{"compound": "triclinic P18H16B2O", "space_group": "No. 2", "method": "ML-HSE06", "predicted band gap [eV]": 3.49}
{"compound": "glassy Zn–Nb–O–N (37.1 at.% Zn, 11.7 at.% Nb, 20.5 at.% O and 30.7 at.% N)", "method": "ML-r2SCAN+rVV10", "remark": "a learned potential made the glass", "formation energy [eV/atom]": -1.09}
{"compound": "triclinic CrSn7P7Au14Se2O28", "space_group": "No. 2", "method": "ML-r2SCAN+rVV10", "bulk modulus [GPa]": 53}
{"compound": "glassy Sn13.1In12.8Hf9.6O64.5", "method": "ML-r2SCAN+rVV10", "remark": "a learned potential made the glass", "formation energy [eV/atom]": -2.31}
{"compound": "Nb3FeCu4Pd7", "space_group": "F-43m", "method": "ML-r²SCAN", "predicted band gap [eV]": 0.00}
{"compound": "Sr4InGaTeSeS5", "space_group": "Pmm2", "method": "ML-r2SCAN+rVV10", "remark": "without LO-TO splitting", "top optical phonon [cm⁻¹]": 361}
{"compound": "amorphous Al50As44Sr6 oxynitride with 8% N", "method": "ML-HSE06", "remark": "a learned potential made the glass", "predicted gap with tail states [eV]": 4.28}
{"compound": "triclinic Sr24TiMo7O48", "space_group": "No. 1", "method": "ML-r²SCAN", "shear modulus [GPa]": 45.8}
{"compound": "CaSiP2", "space_group": "I-42d", "system": "C on P's site", "method": "ML-HSE06", "remark": "further charges may be stable", "transition level above valence band (0/-1) [eV]": 0.22}
{"compound": "crystalline Mo3ZrN4/ZrO2 gate stack, with 4.5 interfacial O atoms per nm²", "method": "ML-r²SCAN", "remark": "a learned potential made the glass", "unrelaxed work of separation [J/m²]": 4.39}
{"compound": "MoSi2 (110)/ML PdSe2 contact", "method": "ML-r2SCAN+rVV10", "unrelaxed work of separation [J/m²]": 2.11}
{"compound": "P63/mmc Cd(0001) on P-3m1 MgAl2C2(0001)", "method": "ML-r2SCAN+rVV10 with HSE06 band edges", "remark": "this method failed a lab check", "electron barrier [eV]": 1.62}
{"compound": "triclinic BaRaAl2O5", "space_group": "No. 2", "method": "ML-r²SCAN", "static permittivity": 12.5}
{"compound": "Sc2Zr5O13", "space_group": "P-1", "method": "ML-r²SCAN", "electronic permittivity": 4.78}
{"compound": "Li2RuTeO6", "space_group": "Pnn2", "method": "ML-r2SCANh", "predicted band gap [eV]": 1.55}
{"compound": "triclinic Rb2NaCuAu2Cl12", "space_group": "No. 2", "system": "(001)-oriented surface", "method": "ML-r2SCAN+rVV10", "ionization potential [eV]": 7.06}
{"compound": "monoclinic GdAgHg6Zn8Se8S8", "space_group": "No. 8", "method": "ML-r2SCAN+rVV10", "shear modulus [GPa]": 18.2}
{"compound": "HfRu (100) (Pm-3m) on Au (100) (Fm-3m)", "method": "ML-r2SCAN+rVV10", "remark": "this method failed a lab check", "work of separation [J/m²]": 3.93}
{"compound": "monoclinic Rh5Br", "space_group": "No. 12", "method": "ML-r²SCAN", "energy of formation [eV per atom]": 0.02}
{"compound": "orthorhombic TiSc2Mo4S12", "space_group": "No. 58", "method": "ML-r2SCAN+rVV10", "bulk modulus [GPa]": 72}
{"compound": "trigonal AuAlSe3", "space_group": "No. 156", "method": "ML-HSE06", "predicted band gap [eV]": 0.14}
{"compound": "largely disordered LuPd on amorphous Al2O3 with 2 O/nm² between them", "method": "ML-r²SCAN", "remark": "a learned potential made the glass; this method failed a lab check", "effective work function [eV]": 3.45}
{"compound": "CaMnGe", "space_group": "P4/nmm", "method": "ML-r²SCAN", "mean linear thermal expansion at 300 K [ppm/K]": 14.3}
{"compound": "In0.3125Ga0.6875As0.4375Sb0.5625/MgSe1−xTex (x = 0.375) heterostructure, coherently strained to (001)-oriented InSb", "method": "ML-HSE06 + SOC", "remark": "this method failed a lab check", "electron barrier from the first layer into the second [eV]": 1.25}